# Machine-learning estimates (not first-principles results)

film of AgIn5Se8(001) on BaWO4(112) | ML-r²SCAN+rVV10 with HSE06 band edges | valence-band offset (film minus the substrate) 2.39 eV
bilayer PdAsS | ML-r²SCAN+rVV10 (remark: this method failed a lab check) | ideal work of separation 0.458 J m-2
GaN/In0.3125Al0.625Ga0.0625N, pseudomorphic on AlN(0001) | ML-HSE06 + SOC (remark: this method failed a lab check) | valence-band offset (first layer minus the second layer) -0.07 eV
Hf3ZrS8 in R-3m, Ta on Zr's site | ML-r²SCAN+rVV10 with HSE06 band edges (remark: further charges may be stable) | (0/+1) thermodynamic transition level above the valence band edge 1.37 eV
Ag2MgO3 in C2/c, (001) surface, from the bulk band edges | ML-r²SCAN | ionization potential 5.35 eV
monoclinic ordered Zr0.5Ti1.5Co in C2/m, No. 12 | ML-r²SCAN | predicted E_g 0.00 eV
trigonal BeNi2W2N in P3m1, No. 156, (10-13) slab | ML-r²SCAN | electron work function 4.64 eV
monoclinic Cu8Al15SbO32 in C2/m, No. 12, (100) slab | an ML model of the study of adsorption in HSE06 (starting from r²SCAN's structures) | DFT-HSE06 adsorption energy of atomic hydrogen -1.46 eV
triclinic Cs3Fe2AuAl2H12 in P-1, No. 2 | ML-r²SCAN+rVV10 | formation enthalpy -0.22 eV/atom
monoclinic CH7CdN9 in C2/c, No. 15 | ML-r²SCAN+rVV10 | shear elastic modulus 9.4 GPa
In0.375Ga0.625As/In0.125Al0.875As0.5Sb0.5, pseudomorphic on GaAs(001) | ML-HSE06 + SOC (remark: this method failed a lab check) | valence-band offset (first layer minus the second layer) -0.18 eV
triclinic strontium metavanadate in P-1, No. 2, Sr vacancy migration, ion charge: 2, path: the easiest | ML-HSE06 on a learned potential's paths | diffusion energy barrier 1.65 eV
BaTiO3/NaSbO3, pseudomorphic on SrTiO3(001) | an ML model of a dielectric-dependent hybrid + SOC (remark: this method failed a lab check) | valence-band offset (first layer minus the second layer) 1.14 eV
orthorhombic Cs4AuI3 in Cmmm, No. 65 | ML-G0W0 with spin-orbit coupling | predicted E_g 5.18 eV
AuGa2/H-terminated diamond(001) stack | ML-r²SCAN | interface energy 0.91 J m-2
Mn3Lu in contact with a-SiO2 | ML-r²SCAN (remark: a learned potential made the glass; this method failed a lab check) | effective work function (EWF) 3.46 eV
MnCo3Ga in Cmcm | ML-r²SCAN | plasma frequency 5.00 eV
OTe5 in P2/m, (10-1) surface | ML-r²SCAN+rVV10 | electron work function 4.85 eV
V2Mo3Al in C2/m | ML-r²SCAN | predicted E_g 0.00 eV
triclinic AgPdTe3 in P-1, No. 2 | ML-r²SCAN+rVV10 | K_0 50.4 GPa
tetragonal ordered CdSn0.5Si0.5As2 in I-4, No. 82, As-site S | an ML model of the study of a defect (r²SCAN+rVV10, against HSE06's band edges) (remark: further charges may be stable) | ΔE_f of the defect at midgap under optimal growth conditions for its formation 0.70 eV
Mo3Fe in contact with a-ZrO2 | ML-r²SCAN (remark: a learned potential made the glass; this method failed a lab check) | effective work function (EWF) 4.05 eV
orthorhombic Ba5Ir2O10 in C2221, No. 20 | ML-r²SCANh (remark: without LO-TO splitting) | highest phonon wavenumber at q = 0 (without LO–TO splitting) 734 1/cm
hexagonal Mg3Sc7Sn16Pd7Rh in P63/mmc, No. 194 | ML-r²SCAN (remark: without LO-TO splitting) | highest phonon wavenumber at q = 0 (without LO–TO splitting) 254 1/cm